SnV₄GeC (P4/mmm, tetragonal), Ge and V on each other's sites, charge: 0 by ML-r²SCAN → close anti-site pair energy 3.1 eV
Sc2RhAl (Fm-3m), Sc and Rh on each other's sites, charge: 0 by ML-r²SCAN → close anti-site pair energy 1.8 eV
Au₃TiSn₂(001) slab (P4/mmm, tetragonal) by ML-r²SCAN → electron work function 4.5 eV
Fe (iron) (P6/mmm, hexagonal), dilute Rh solute by ML-r²SCAN → dissolution energy from the elemental solute -0.2 eV
C₅H₄BaN₂O₅(001) slab (P1̄, triclinic) by ML-r²SCAN+rVV10 → surface energy 0.3 J/m²
V₈FeCu₇O₃₂ (Cm, monoclinic) by ML-r²SCAN+U → bulk modulus B 112 GPa
PtSbAs (P2₁3, cubic) by ML-r²SCAN → effective mass of electrons 0.3 mₑ
Mo₄K₅AsO₁₆ (P1̄, triclinic) by ML-r²SCAN → bulk modulus B 28 GPa
Cd3Be2O5 (Cmc21) by ML-r²SCAN → Tr(κL)/3 of the isotopically pure material at 300 K (BTE, r2SCAN functional) 5 W/m-K
LiIn₂₃Sr₆ (Fm3̄m, cubic) by ML-r²SCAN, quasi-harmonic to first order → r²SCAN orientation-averaged coefficient of linear thermal expansion at 300 K 21 ppm/K
Os₂NaCs₃O₈ (P3̄m1, trigonal) by ML-r²SCAN → effective mass of electrons 11 mₑ
C₂₂H₃₆RaN₆O₁₀S₄ (P1̄, triclinic) by ML-r²SCAN+rVV10 → mh 14 mₑ
Bi₃Gd₉I₄Br₈O₁₂ (Amm2, orthorhombic) by ML-r²SCAN+rVV10 → mh 1.4 mₑ
monolayer α-In2Se3 (octahedral In down) on Pb(111) by ML-r²SCAN+rVV10 → work of adhesion W_adh for rigid separation 0.5 J/m²
SiO₂(100) (I4̄2d) on top of Cu₂ZnGeTe₄(001) (I4̄) by ML-r²SCAN+rVV10 with HSE06 band edges → VBO (film relative to the substrate) -4.4 eV
Ru2B3 on 3C-SiC(001) by ML-r²SCAN with HSE06 band edges (remark: this method failed a lab check) → Schottky barrier to the conduction band 0.6 eV
amorphous SnSeS (atomic ratio Sn:Se:S = 12:57:31) by ML-r²SCAN (remark: a learned potential made the glass) → static relative permittivity εr 8
GaKSi₂O₆(110) slab (C2/c, monoclinic) by ML-r²SCAN → ionization potential 7.1 eV
Ge₆H₄₀C₂₂N₅ClO₅ (Cm, monoclinic) by ML-r²SCAN+rVV10 → effective mass of electrons 5 mₑ
NaTaO₃/Ag₀.₅K₀.₅NbO₃ interface (substrate: SrTiO₃(001)) by an ML model of a dielectric-dependent hybrid + SOC (remark: this method failed a lab check) → CBO (second layer relative to the first layer) -1.0 eV
BiY3Mo4O14 (P-1) by ML-r²SCAN+U → mh 2.6 mₑ
Cu(001) on top of anatase-type TiO₂(001) by ML-r²SCAN+rVV10 with HSE06 band edges → Schottky barrier to the conduction band 0.2 eV
Pd₃CeCa₄O₁₂ (C2/m, monoclinic) by ML-HSE06 → estimated bandgap 2.7 eV
Li₃TeO₃(OH) in bilayer form by ML-r²SCAN+rVV10 (remark: this method failed a lab check) → W_sep 0.29 J/m²
AuTaSi(131) slab (Cmcm, orthorhombic) by ML-r²SCAN → electron work function 4.7 eV
amorphous Al₁₄.₆Si₁₂.₄Sc₁₀.₅O₆₂.₅ by ML-HSE06 (remark: a learned potential made the glass) → estimated energy gap including band tails 5.5 eV
Sr₃GeN₄ (Pnma, orthorhombic) by ML-HSE06 → estimated bandgap 2.7 eV
V₃Nb₃N₄ (P3̄m1, trigonal) by ML-r²SCAN (remark: without LO-TO splitting) → ω_max(Γ) 622 cm-1
Ti₅Te₄(110) (I4/m)/GaN(101̄0) (P6₃mc) Schottky contact by ML-r²SCAN+rVV10 with HSE06 band edges (remark: this method failed a lab check) → Schottky barrier to the conduction band 1.0 eV
Fm-3m Ag(100) on I4/mmm La2O2Te(102) by ML-r²SCAN+rVV10 with HSE06 band edges (remark: this method failed a lab check) → Schottky barrier to the conduction band 1.7 eV
Cu₂Ca₅ (C2/c, monoclinic) by ML-r²SCAN → plasma frequency ωp 2.9 eV
Sn₄CaSr(0001) slab (P3̄m1, trigonal) by ML-r²SCAN → electron work function 2.1 eV